orthorhombic BLaMgO₄ [I2₁2₁2₁] / ML-r2SCAN meta-GGA (remark: without LO-TO splitting) / ω_max(Γ): 1255 cm⁻¹
Sc6SiGe5Bi10B8O48 [P2] / ML-r²SCAN and HSE06 / static relative permittivity: 20.2
tetragonal copper beryllium indium telluride CuBe₂InTe₄ [I4̄] / ML-r²SCAN+rVV10 / modulus of rigidity: 30.2 GPa
orthorhombic intermetallic TaRhPd [Pnma], (012)-oriented surface / ML-r2SCAN meta-GGA / work function Φ: 4.55 eV
BeCd2Se3 [Cmc21], temperature: 300 / ML-r2SCAN meta-GGA / directionally averaged lattice thermal conductivity κ_l at 300 K for a monoisotopic composition (Peierls–Boltzmann equation, r2SCAN): 5.0 W/(m·K)
AlSb(001) covered by Ti₃AlC₂ / ML-r2SCAN meta-GGA / γ_int: 0.21 J m-2
CoCd gate electrode on a-SiO₂ / ML-r2SCAN meta-GGA (remark: a learned potential made the glass; this method failed a lab check) / effective work function: 3.76 eV
monoclinic barium scandium fluoride BaSc₂F₈ [C2/m] / ML-r2SCAN meta-GGA / directionally averaged lattice thermal conductivity κ_l at 300 K for a monoisotopic composition (Peierls–Boltzmann equation, r2SCAN): 3.06 W/(m·K)
orthorhombic rubidium copper oxide Rb₂CuO₂ [Ibam] / ML-r²SCAN+rVV10 / hole eff. mass: 5.5 m_e
Cr15Sn8O32 [P-3] / ML-r2SCAN meta-GGA / predicted VBM–CBM gap: 1.39 eV
Im-3m W(110) on I4/mmm MoSi2(001) / ML-r²SCAN+rVV10 (remark: this method failed a lab check) / work of separation per unit area: 4.86 J m-2
amorphous Si41Te24Se35 / ML-r²SCAN with HSE06's shift (remark: a learned potential made the glass; this method failed a lab check) / predicted Tauc band gap: 1.78 eV
Li3In2GaTe6 [I-42d], Ga on Te's site, in the growth that favours it most / ML-r²SCAN+rVV10 with HSE06 band edges (remark: further charges may be stable) / formation energy ΔE_f with the Fermi level at the center of the bandgap: 2.39 eV
orthorhombic rhodium copper silicide Rh₄CuSi [Pnma], (111)-oriented surface / ML-RPBE / work function Φ: 4.58 eV
orthorhombic nickel zinc nitride Ni₃₄Zn₁₂N₁₁ [Cmmm], (010)-oriented surface / ML-RPBE / CH₃ adsorption energy (RPBE): 0.68 eV
monoclinic cerium iron aluminum silicide CeFeAl₃Si [P2₁/m] / ML-r2SCAN meta-GGA / compression modulus: 86 GPa